Estimates, from a fitted model

# ML-estimated work function [electron volts]; ML-estimated shear modulus μ [GPa]; ML-estimated enthalpy of formation [eV/atom]; ML-estimated Debye temperature [K]; ML-estimated highest phonon frequency [cm⁻¹]
SbTeCl is 5.17, 12.3, -0.45, 163, 224
NiAl$_2$Se$_4$ is 5.00, 21.4, -0.9, 230, 431
K$_{0.752}$CoAg$_{0.188}$O$_2$ is 4.25, 25.9, -1.4, 324, 698
As$_{0.98}$P$_{0.02}$ is 4.69, 26.1, 0.01, 256, 303
HfZr$_4$Bi$_6$Rh$_3$ is 4.10, 40.4, -0.63, 201, 244
BaSbGe$_2$S$_6$ is 4.89, 16.3, -0.9, 227, 425
Ni0.6W0.4C is 5.11, 127, 0.03, 509, 897
SnEuS2 is 3.85, 26.3, -1.5, 233, 240